Machine-learning estimates, not calculations

Zn(10-10)/Au(111) stack / ML-r²SCAN+rVV10 / work of separation 1.98 J/m²
NdHg(111)/BP(111)A stack / ML-r²SCAN+rVV10 (remark: this method failed a lab check: work of separation) / work of separation 2.6 J/m²
Fm-3m TbTe(100) on P-4m2 CdZnTe2(100) [zincblende (110)] / ML-r²SCAN+rVV10 (remark: this method failed a lab check: work of separation) / work of separation 0.68 J/m²
Ta5Si3(110)/CoGe(100) stack / ML-r²SCAN+rVV10 / work of separation 4.13 J/m²
La2TiO5(001)/LiZnP(110) stack / ML-r²SCAN+rVV10 / work of separation 1.4 J/m²
Zr2Si(001)/Pa(110) stack / ML-r²SCAN+rVV10 / work of separation 3.35 J/m²
RbTbSe2(10-11)/MgGeN2(100) stack / ML-r²SCAN+rVV10 / work of separation 0.67 J/m²
Li2S(111)/Cs2Se3(110) stack / ML-r²SCAN+rVV10 / work of separation 0.27 J/m²
Pa-3 RuSe2(100) on P-4m2 AlInAs2(100) [zincblende (110)] / ML-r²SCAN+rVV10 / work of separation 1.15 J/m²
F-43m YNiBi(100) on F-43m Li2AgSb(100) / ML-r²SCAN+rVV10 / work of separation 1.74 J/m²
CuAl2(211)/Zr5Si3(10-11) stack / ML-r²SCAN+rVV10 / work of separation 3.32 J/m²
Fm-3m PbSe(110) on I4/mmm PbF4(001) / ML-r²SCAN+rVV10 / work of separation 1.11 J/m²
Pnma Cr3C2(100) on I41/a SrZnF4(001) / ML-r²SCAN+rVV10 (remark: this method failed a lab check: work of separation) / work of separation 1.41 J/m²
Fm-3m HoS(100) on I41/a CaMoO4(001) / ML-r²SCAN+rVV10 (remark: this method failed a lab check: work of separation) / work of separation 1.41 J/m²
SrBi2Ta2O9(100)/cubic ZnS(100) stack / ML-r²SCAN+rVV10 / work of separation 1.49 J/m²
Ti5Si3(0001)/NiTe2(0001) stack / ML-r²SCAN+rVV10 / work of separation 2.36 J/m²
rock salt-type TiC(001) covered by Pt(111) / ML-r²SCAN+rVV10 (remark: this method has passed no lab check, and failed one on pairs that react) / work of separation 3.23 J/m²
RbF(100)/ThO2(111) stack / ML-r²SCAN+rVV10 / work of separation 0.41 J/m²
F-43m GaAs(110) on I41/amd CaCrO4(101) / ML-r²SCAN+rVV10 / work of separation 0.61 J/m²
SrH2(100)/Bi4Ge3O12(100) stack / ML-r²SCAN+rVV10 / work of separation 1.03 J/m²
ruthenium diboride-type RuB2(210) covered by Be(0001) / ML-r²SCAN+rVV10 (remark: this method has passed no lab check, and failed one on pairs that react) / work of separation 3.45 J/m²
Ta2N(10-10)/CoSi2(110) stack / ML-r²SCAN+rVV10 / work of separation 3.58 J/m²
Fm-3m Co2MnSn(111) on I4/mmm SrO2(001) / ML-r²SCAN+rVV10 (remark: this method failed a lab check: work of separation) / work of separation 3.2 J/m²
Pm-3m TbZn(100) on Pm-3m KMgF3(100) / ML-r²SCAN+rVV10 (remark: this method failed a lab check: work of separation) / work of separation 0.9 J/m²